ML estimates

ML-r²SCAN with HSE06 band edges gives interstitial O in Mg2BeO3 (space group Imm2) (remark: further charges may be stable) a (+/0) CTL above the VBM of 0.66 eV.
ML-HSE06 predicts that Se_C in Cu2C2SeSi3 (space group No. 5) (remark: further charges may be stable) has a (+/0) CTL above the VBM of 1.10 eV.
ML-HSE06 predicts that C_O in Lu2MnVO6 (space group No. 14) (remark: further charges may be stable) has a (+/0) CTL above the VBM of 0.88 eV.
ML-r²SCAN with HSE06 band edges predicts that Cu_i in Rb4Re6S13 (space group No. 15) (remark: further charges may be stable) has a (+/0) CTL above the VBM of 1.60 eV.
ML-r²SCAN with HSE06 band edges gives Cl_O in InGaO3 (space group No. 194) (remark: further charges may be stable) a (+/0) CTL above the VBM of 3.26 eV.
ML-HSE06 predicts that F_O in Ag2Mo2O7 (space group No. 2) (remark: further charges may be stable) has a (+/0) CTL above the VBM of 2.16 eV.
ML-HSE06 predicts that Cl_O in Ac8Ti6Sn7PoO40 (space group No. 1) (remark: further charges may be stable) has a (+/0) CTL above the VBM of 3.00 eV.
ML-HSE06 predicts that Bi_Pb in PbSe (space group No. 225) (remark: further charges may be stable) has a (+/0) CTL above the VBM of 0.73 eV.